| formula | symmetry | functional | remark | result |
|---|---|---|---|---|
| In0.1875Al0.0625Ga0.75As/In0.125Ga0.875As on GaAs(001) | - | ML-HSE06 + spin-orbit coupling | this method failed a lab check | valence band offset (first layer relative to the second layer) 0.0 eV |
| amorphous TiZrS (atomic ratio Ti:Zr:S = 41:14:45) | - | ML-r2SCAN+rVV10 | a learned potential made the glass | modulus of elasticity in tension 123 GPa |
| Ba2Bi2Te5 | No. 164 | ML-r2SCAN+rVV10 | - | estimated energy gap 0.8 eV |
| Y3Be10ZnSn2P13 | No. 8 | ML-HSE06 | - | formation enthalpy -0.6 eV atom⁻¹ |